A fitted model's guesses for possibly hypothetical materials.

1. tetragonal barium hafnium selenide Ba$_2$HfSe$_4$ (I4/mmm): ML-r2SCAN+SOC valence-band spin-splitting coefficient α 0.0000 eV Å
2. trigonal ordered La$_2$Cd$_{0.875}$Hg$_{0.125}$S$_4$ (P-31m): ML-r2SCAN+SOC valence-band spin-splitting coefficient α 0.0000 eV Å
3. monoclinic Rb$_2$In$_2$As$_2$O (C2/m): ML-r2SCAN+SOC valence-band spin-splitting coefficient α 0.0000 eV Å
4. rhombohedral CsRb$_2$Sr$_3$B$_3$O$_9$ (R-3): ML-r2SCAN+SOC valence-band spin-splitting coefficient α 0.0000 eV Å
5. monoclinic K$_2$BiIO$_6$ (P2$_1$/c): ML-r2SCAN+SOC valence-band spin-splitting coefficient α 0.0000 eV Å
6. monoclinic C$_5$H$_7$PO (P2$_1$/c): ML-r2SCAN+SOC valence-band spin-splitting coefficient α 0.0000 eV Å
7. triclinic Zn(H$_2$SeO$_4$)$_2$(HSeO$_4$)$_2$ (P-1): ML-r2SCAN+SOC valence-band spin-splitting coefficient α 0.0000 eV Å
8. Sr2GdBiTe2S3 (P1): ML-r2SCAN+SOC valence-band spin-splitting coefficient α 0.3974 eV Å